Properties predicted by machine learning:

Ca2La2GeTe2O12 (R-3, rhombohedral), 300 K by ML-r2SCAN+U => k_L (no isotope scattering) 2.49 W/(m K)
NaRuAlH6 (F-43m, cubic) by ML-DFT-HSE06 => predicted band gap 3.68 eV
film of tetragonal CaWO4(001) on cubic MgO(100) by ML-r2SCAN+rVV10 with HSE06 band edges => valence-band edge of CaWO4 above that of MgO -1.89 eV
RbCuHfSeS2 (Cmcm) by ML-DD-r2SCANH with spin-orbit coupling => predicted band gap 1.57 eV
Mo3Ni2Ru (P4/mmm, tetragonal) by ML-DFT-r2SCAN => bare plasma frequency ω_pl 5.97 eV
Sc3Ge3SeS2F15 (P21, monoclinic) by ML-DD-r2SCANH with spin-orbit coupling => predicted band gap 5.56 eV
Ba7Zn4Cu28SeS24 (P21, monoclinic) by ML-DFT-r2SCAN => isotopically pure average lattice thermal conductivity at 300 K (r2SCAN, BTE) 0.65 W/(m K)
film of trigonal BaZnO2(10-12) on cubic Ge(110), fit 2 by ML-r2SCAN+rVV10 with HSE06 band edges => valence-band edge of BaZnO2 above that of Ge -2.87 eV
CaN2·6H2O (P321, trigonal), hydrogen vacancy (V_H), optimal growth conditions for forming the defect by ML-r2SCAN+rVV10 with HSE06 band edges (remark: further charges may be stable) => formation energy with the Fermi level at midgap 0.73 eV
Ca6HfO8 (Fm-3m), Tb on Ca's site by ML-DD-RSH-CAM (remark: further charges may be stable; 4f levels left out) => (0/1+) charge transition level above the VBM 6.98 eV
SrMgPtO4 (Pnma, orthorhombic), neutral oxygen vacancy (V_O), O-rich regime by ML-DFT-r2SCAN => energy of formation 2.67 eV
La10Bi8O27 (P1, triclinic) by ML-DFT-r2SCAN => static dielectric constant κ 21.0
largely disordered LaW gate electrode on amorphous SiO2 by ML-DFT-r2SCAN (remark: a learned potential made the glass) => unrelaxed W_ad 3.05 J m-2
Si2TeSO2 (Cm) by ML-GW (G0W0@HSE06) => predicted band gap 4.48 eV
SiTiOxNy glass (Si:Ti = 65:35, O:N = 88:12) by an ML model of a learned potential => mass density ρ_m 2.79 g/cm3
HfSiS/MoSSe monolayer (Se side down) by ML-r2SCAN+rVV10 with HSE06 band edges (remark: this method failed a lab check) => Φ_Bn 1.17 eV
junction between InAs and Al0.8125In0.1875P, pseudomorphic on InAs0.6875P0.3125(001) by ML-HSE06 with spin–orbit coupling (remark: this method failed a lab check) => valence-band edge of InAs above that of In0.1875Al0.8125P 0.43 eV
Ca4Ag4Ge2Te3S7 (Cc, monoclinic) by ML-DFT-r2SCAN => isotopically pure average lattice thermal conductivity at 300 K (r2SCAN, BTE) 0.36 W/(m K)
crystalline W3TiN4 on amorphous HfO2 by ML-DFT-r2SCAN (remark: a learned potential made the glass; this method failed a lab check) => EWF 4.21 eV
K5Hg3F12 (P-62m) by ML-DFT-HSE06 => predicted band gap 0.00 eV
ScTmO3 (Pnma, orthorhombic), neutral thulium vacancy (V_Tm), Tm-rich regime by ML-DFT-r2SCAN => energy of formation 13.73 eV
(11-20)-oriented Ca8V3FeSi3As9 surface (P3m1, trigonal) by ML-DFT-r2SCAN => E_vac − E_F 3.55 eV
PuOF2 (P2, monoclinic) by ML-DFT-HSE06 => predicted band gap 3.06 eV
Ge42S22Se7Te29 glass by ML-DFT-r2SCAN (remark: a learned potential made the glass) => static dielectric constant ε_0 18.7